# Learned estimates of DFT results for possibly hypothetical materials (not simulated directly)

At the ML-r2SCAN+rVV10 level, AlF₃H₉N₃ in #14 shows an average electron effective mass of 0.53 mₑ.
At the ML model of a dielectric-dependent hybrid+SOC level, the interface of β-Al₁.₂₅In₀.₂₅Ga₀.₅O₃ with β-AlIn₀.₂₅Ga₀.₇₅O₃ grown on β-Al₀.₇₅Ga₁.₂₅O₃(001) (remark: this method failed a lab check) shows a conduction-band offset (β-AlIn₀.₂₅Ga₀.₇₅O₃ minus β-Al₁.₂₅In₀.₂₅Ga₀.₅O₃) of -0.13 eV.
According to ML-r2SCAN meta-GGA, Al₃O₁₈SbTa₂Ti₃ in #7 has an ε_inf of 4.82.
According to ML-HSE06 hybrid DFT, K₆S₄Sr in #186 has a predicted band gap E_g of 3.26 eV.
At the ML model of a dielectric-dependent hybrid+SOC level, CaTiO3/SrTi0.25Ge0.75O3 on KTaO3(001) (remark: this method failed a lab check) shows a valence-band offset (CaTiO₃ minus SrTi₀.₂₅Ge₀.₇₅O₃) of -0.10 eV.
According to ML-r2SCAN+rVV10 with HSE06 band edges, Cl on O's site in PO2 in Pnma (in the growth that favours it most) (remark: further charges may be stable) has an E_form (E_F at midgap) of 2.19 eV.
At the ML-r2SCAN+rVV10 level, a stannite-type Cu₂CdGeTe₄ (001)/orthorhombic La₄O₄Se₃ (110) junction (remark: this method failed a lab check) shows a work of separation (WoS) of 0.63 J/m².
At the ML model of a learned potential level, amorphous Si89Mg11 oxynitride with 37% N shows a density (d) of 2.63 g/cm3.
According to ML-r2SCAN+rVV10, As₂Ba₂SSr₂ in #4 has an average electron effective mass of 0.42 mₑ.
At the ML-r2SCAN meta-GGA level, the (001) surface of Zn3Zr2O7 in Cmcm shows an ionization energy of 6.33 eV.
According to an ML model of the study of a defect (r2SCAN, against HSE06's band edges, with one trapped carrier's self-interaction removed), H in an interstitial position in ordered AlAs₀.₅P₀.₅ in #115 (remark: further charges may be stable) has a defect formation energy at mid-gap under the most favorable growth conditions of 1.87 eV.
At the ML-r2SCAN with HSE06 band edges level, Rh3Se8 on diamond(001) (remark: this method failed a lab check) shows an n-type Schottky barrier of 3.95 eV.
According to an ML model of the study of adsorption in HSE06 (starting from r2SCAN's structures), the (114) surface of Zr5Ge3 in I4/mcm has a ΔE_Cl* (HSE06) of -3.11 eV.
According to ML-r2SCAN meta-GGA, a LaRh/a-HfO₂ gate stack, with 7 O/nm² at the interface (remark: a learned potential made the glass; this method failed a lab check) has an effective gate work function φ_m,eff of 3.78 eV.
At the ML-r2SCAN+rVV10 with HSE06 band edges level, V (110)/KMgF₃ (110) shows an n-type Schottky barrier of 2.81 eV.
At the ML-r2SCAN meta-GGA level, O₄ZnZr₂ in #57 (remark: without LO-TO splitting) shows a highest-frequency Γ mode without LO–TO splitting of 670 cm⁻¹.
According to ML-r2SCAN+rVV10, Co(0001) on Sr-ended SrSnO3(010) (orthorhombic perovskite structure) (remark: this method failed a lab check) has an interfacial cleavage energy of 1.07 J/m².
According to ML-HSE06 hybrid DFT, an Al dopant on a Sr site in ordered Ba₀.₂₅Sr₀.₇₅O in #65 (remark: further charges may be stable) has a trap level E_t − E_v (+/0) of 4.07 eV.
According to ML-r2SCAN+rVV10 with HSE06 band edges, cuprite Cu₂O (111)/cubic GaAs (111)A, coincidence cell 3 has a valence-band offset (Cu₂O minus GaAs) of -0.62 eV.
According to ML-r2SCAN+rVV10, 1L-HfSe₂ in contact with ZrSiS has an unrelaxed work of adhesion of 0.27 J/m².
At the ML-HSE06 hybrid DFT level, Cu₂O₃Ti in #12 shows an ε_inf of 5.84.
According to ML-r2SCAN+rVV10 with HSE06 band edges, a Eu dopant on a Sn site in tin(IV) sulfide in #186 (remark: further charges may be stable) has a trap level E_t − E_v (0/−) of 1.12 eV.
According to ML-r2SCAN+rVV10, AcS₄Zr₂ in #10 has a shear modulus of 39.9 GPa.
According to ML-r2SCAN meta-GGA, CaGe₁₄Tc₂Zr₁₅ in #187 has a predicted band gap E_g of 0.00 eV.